Estimates, from a fitted model

For each compound: ML-estimated E_g [eV]; ML-estimated formation enthalpy [eV/atom]
Na3Ba3P4In: 1.47 -0.89
Ce3Rb3S9Sc2: 2.34 -2.20
Mg(GdSe2)2: 2.48 -1.90
LuMn0.8Al0.2O3 (P6_3cm): 1.56 -3.13
Zn0.66Mg0.34O: 4.01 -2.23
Mg0.4Mn0.6SiN2: 3.69 -1.19
As2MnRb2S6: 1.98 -0.75
In0.8Ga0.4As0.2P0.6: 0.97 -0.29
B3TeI9Br4: 1.84 -0.20
B0.44Ge0.56: 1.22 0.04
Cs2AgBi0.6Sb0.4Br6: 2.15 -1.24
GaNaS2 (Fm-3m): 3.49 -1.18
N6Sr5Ti2: 2.08 -1.26
CdLi2SnTe4: 1.13 -0.61
Zn0.3Cd0.7P2: 2.03 -0.25
Al2InN3: 3.52 -1.09
O5PbSbV: 2.30 -1.86
Ca3ZrSn2S9: 1.63 -1.54
Ba2As1.18Bi0.82Se5: 1.23 -1.16
Sr2.82Ca0.18BiN: 0.90 -1.03
Ag2Ca2CoO2Se2: 1.58 -1.51
CsI5Pb2: 2.60 -0.89
CuRe2O4: 0.80 -1.33
BiOBr0.8Cl0.2: 2.77 -1.23
BiFeOS2: 0.70 -0.76
Lu2SrTe4: 1.54 -1.62
Ge3Nd4Se12: 1.52 -1.31
CsNbMoO6: 3.27 -2.42
CsSnTe4Tl2: 0.72 -0.49
CdCl11K5Sn2: 3.81 -1.72
EuLi2O4Sb: 2.69 -2.43
Se2SmTl: 1.48 -1.52